# Machine-learning estimates for real and hypothetical materials

Fe₄HoTb [F-43m], neutral V(Ho), under holmium-rich conditions | ML-DFT-r2SCAN | formation energy E_f: 2.76 eV
NbInCaO₅ [C2/c], neutral V(O), under oxygen-rich conditions | ML-DFT-HSE06 | formation energy E_f: 3.50 eV
Sn₂Sc₂Y₂O [I4/mmm], neutral V(O), under oxygen-rich conditions | ML-DFT-r2SCAN | formation energy E_f: 6.41 eV
Sr5Au5Zn2 [C2/m], neutral Au vacancy, Au-rich | ML-DFT-r2SCAN | formation energy E_f: 1.38 eV
Ru₁₀Ba₉O₃₀ [P-1], neutral V(Ru), under ruthenium-rich conditions | ML-DFT-r2SCAN | formation energy E_f: 1.53 eV
Ag₃SbFe₇ [P2₁/m], neutral V(Sb), under antimony-rich conditions | ML-DFT-r2SCAN | formation energy E_f: 1.83 eV
Pd₉Sc₄MgYBa₉ [Cmcm], neutral V(Sc), under scandium-rich conditions | ML-DFT-r2SCAN | formation energy E_f: 1.45 eV
GaCu₈Ge₂ [Immm], neutral V(Cu), under copper-rich conditions | ML-DFT-r2SCAN | formation energy E_f: 0.32 eV
CaCoP2O7 [P-1], neutral Co vacancy, Co-rich | ML-r²SCAN+U | formation energy E_f: 5.20 eV
ScZr₃O [Cmcm], neutral V(Sc), under scandium-rich conditions | ML-DFT-r2SCAN | formation energy E_f: 2.41 eV
Mn₂Si₄MoOs₆ [Immm], neutral V(Mn), under manganese-rich conditions | ML-DFT-r2SCAN | formation energy E_f: 1.54 eV
In₃₁RhSb₃₂ [Cm], neutral V(In), under indium-rich conditions | ML-DFT-r2SCAN | formation energy E_f: 1.60 eV